Surrogate-model predictions

Task: estimate the surrogate r2SCAN meta-GGA result for migration of the Ge_Sn–Vac_Sn pair in rutile tin(IV) oxide (space group P4_2/mnm) (q=-4).
Answer: migration barrier 2.27 eV

Task: estimate the estimated HSE06 hybrid DFT result for migration of the nitrogen interstitial in monoclinic zirconium oxide (space group P2_1/c) (q=-1).
Answer: migration barrier 2.01 eV

Task: estimate the surrogate HSE06 hybrid DFT result for migration of the hydrogen interstitial in wurtzite gallium mononitride (space group P6_3mc) (q=-1).
Answer: migration barrier 1.72 eV

Task: estimate the estimated r2SCAN meta-GGA result for migration of the carbon interstitial in diamond-cubic elemental silicon (space group Fd-3m) (q=-1).
Answer: migration barrier 0.5 eV

Task: estimate the ML-r2SCAN meta-GGA result for C migration by the interstitial mechanism in Al2O3 (space group C2/m) (θ-phase, charge +4).
Answer: migration barrier 1.72 eV

Task: estimate the ML-predicted r2SCAN meta-GGA result for Mo migration by the interstitial mechanism in SiC (space group F-43m) (3C, charge +4).
Answer: migration barrier 2.84 eV

Q: What does surrogate r2SCAN meta-GGA give for migration of the oxygen interstitial in diamond-cubic carbon (space group Fd-3m) (q=0)?
A: The migration barrier is 3.5 eV.

Q: What does ML-predicted r2SCAN meta-GGA give for migration of the chlorine interstitial in bixbyite yttrium(III) oxide (space group Ia-3) (q=+1)?
A: The migration barrier is 1.61 eV.

Q: What does estimated r2SCAN meta-GGA give for Co migration by the interstitial mechanism in CdTe (space group F-43m) (zinc-blende, charge -1)?
A: The migration barrier is 0.56 eV.

Task: estimate the estimated HSE06 hybrid DFT result for migration of the antimony interstitial in rhombohedral lanthanum aluminum oxide (space group R-3c) (q=-1).
Answer: migration barrier 0.9 eV